formula  symmetry  theory  V_d
monoclinic Rb2GeLa4O9  P21, No. 4  ML-r2SCAN shifted to the HSE06 gap  41.3
CsPaCl6  R-3m  ML-r2SCAN+rVV10 shifted to the HSE06 gap  25.7
monoclinic Mg2ZnTe3  Cc, No. 9  ML-r2SCAN+rVV10 shifted to the HSE06 gap  10.8
rhombohedral Sr3Ge2ZrO9  R-3, No. 148  ML-r2SCAN shifted to the HSE06 gap  45.8